At the ML-HSE06 hybrid DFT level, ZnLi$_{6}$Cl$_{8}$ (space group Fm-3m, #225) shows a high-frequency relative permittivity of 2.85.
At the ML-r2SCAN meta-GGA level, Zn$_{7}$Ca$_{3}$Cl$_{16}$ (space group Pm, #6) shows an electronic contribution to the dielectric constant from r2SCAN of 3.18.
At the ML-HSE06 hybrid DFT level, LiCu2OsPdF12 (space group P1) shows a high-frequency relative permittivity of 2.84.
At the ML-r2SCAN meta-GGA level, V$_{3}$N$_{5}$ (space group Cmcm, #63) shows a high-frequency relative permittivity of 15.3.
According to ML-r2SCAN+U and HSE06, Fe$_{3}$V$_{3}$As$_{3}$O$_{13}$F$_{8}$ (space group P-1, #2) has a high-frequency relative permittivity of 3.54.
At the ML-HSE06 hybrid DFT level, VBa$_{4}$O$_{6}$ (space group P4/mbm, #127) shows a high-frequency relative permittivity of 3.99.
At the ML-r2SCAN meta-GGA level, TiHf$_{3}$Sr$_{4}$O$_{12}$ (space group P-1, #2) shows an electronic contribution to the dielectric constant from r2SCAN of 4.47.
According to ML-HSE06 hybrid DFT, AlYCa$_{2}$S$_{5}$ (space group Cmc2$_{1}$, #36) has a high-frequency relative permittivity of 4.99.
According to ML-r2SCAN meta-GGA, TlInO2 (space group Ima2) has an electronic contribution to the dielectric constant from r2SCAN of 5.84.
According to ML-HSE06 hybrid DFT, Ga$_{5}$Gd$_{3}$SiO$_{14}$ (space group Cm, #8) has a high-frequency relative permittivity of 3.47.
According to ML-HSE06 hybrid DFT, RuZrO$_{4}$ (space group Cmmm, #65) has a high-frequency relative permittivity of 6.15.
According to ML-r2SCAN meta-GGA, Al$_{10}$Ga$_{2}$NiZn$_{5}$O$_{24}$ (space group C2, #5) has an electronic contribution to the dielectric constant from r2SCAN of 3.42.
According to ML-r2SCAN meta-GGA, AlCdYS$_{4}$ (space group Imma, #74) has an electronic contribution to the dielectric constant from r2SCAN of 5.82.
According to ML-r2SCAN meta-GGA, Ba3Si4Te (space group Pnma) has an electronic contribution to the dielectric constant from r2SCAN of 8.2.
At the ML-r2SCAN and r2SCAN+rVV10 level, GaAl$_{7}$I$_{24}$Cl$_{48}$ (space group I4/m, #87) shows a high-frequency relative permittivity of 3.84.
At the ML-r2SCAN meta-GGA level, LaCsP$_{4}$O$_{12}$ (space group P2$_{1}$, #4) shows a high-frequency relative permittivity of 2.59.
At the ML-HSE06 hybrid DFT level, Ga$_{2}$ZnSe$_{3}$S (space group P1, #1) shows a high-frequency relative permittivity of 6.15.
According to ML-PBEsol+U, CrGd$_{6}$O$_{12}$ (space group R-3, #148) has a high-frequency relative permittivity of 6.77.
According to ML-r2SCAN meta-GGA, FeLi$_{2}$Se$_{4}$ (space group Pa-3, #205) has an electronic contribution to the dielectric constant from r2SCAN of 10.5.
At the ML-r2SCAN meta-GGA level, C$_{13}$H$_{16}$O$_{4}$S$_{2}$ (space group P2$_{1}$, #4) shows an electronic contribution to the dielectric constant from r2SCAN of 2.72.
At the ML-r2SCAN and r2SCAN+rVV10 level, PuCeRb$_{2}$Se$_{4}$ (space group P2/m, #10) shows a high-frequency relative permittivity of 5.11.
According to ML-r2SCAN meta-GGA, BaI$_{2}$O$_{6}$ (space group P-3, #147) has an electronic contribution to the dielectric constant from r2SCAN of 3.40.
According to ML-r2SCAN meta-GGA, B2S3 (space group R-3c) has a high-frequency relative permittivity of 5.96.
According to ML-r2SCAN meta-GGA, ZnCaSrO$_{3}$ (space group P-6c2, #188) has an electronic contribution to the dielectric constant from r2SCAN of 3.61.
At the ML-HSE06 hybrid DFT level, Gd2LuBO6 (space group R-3m) shows a high-frequency relative permittivity of 3.65.
According to ML-HSE06 hybrid DFT, VFeO$_{4}$ (space group P2$_{1}$, #4) has a high-frequency relative permittivity of 5.53.
According to ML-r2SCAN and r2SCAN+rVV10, Bi$_{2}$GaInTe$_{3}$Se$_{3}$ (space group Cm, #8) has a high-frequency relative permittivity of 12.2.
At the ML-r2SCAN meta-GGA level, MgBa$_{2}$Te$_{3}$ (space group Pnma, #62) shows an electronic contribution to the dielectric constant from r2SCAN of 5.78.
At the ML-r2SCAN meta-GGA level, Pb$_{2}$VTa$_{3}$BaO$_{13}$ (space group P2/c, #13) shows an electronic contribution to the dielectric constant from r2SCAN of 5.12.
At the ML-r2SCAN meta-GGA level, NH$_{4}$In$_{4}$IBr$_{4}$ (space group Cm, #8) shows an electronic contribution to the dielectric constant from r2SCAN of 5.98.
According to ML-r2SCAN meta-GGA, Li2RaP2 (space group I4/mmm) has a high-frequency relative permittivity of 7.77.
At the ML-HSE06 hybrid DFT level, Ca$_{2}$Sb$_{2}$Se$_{5}$ (space group P2$_{1}$/c, #14) shows a high-frequency relative permittivity of 8.1.